Neural-network predictions for known or invented materials (not simulated directly).

| Crystal | Theory | Remark | Unrelaxed work of separation [J/m²] |
|---|---|---|---|
| largely disordered GaPt gate electrode on a-ZrO$_{2}$, interfacial oxygen 4.5 nm⁻² | ML-r²SCAN | a learned potential made the glass | 3.14 |
| Hf3Bi on amorphous HfO2 with 4.5 O/nm² between them | ML-r²SCAN | a learned potential made the glass | 3.37 |
| crystalline Pt3Mo on amorphous Al2O3 | ML-r²SCAN | a learned potential made the glass | 1.89 |
| YTi on amorphous SiO2 | ML-r²SCAN | a learned potential made the glass | 3.16 |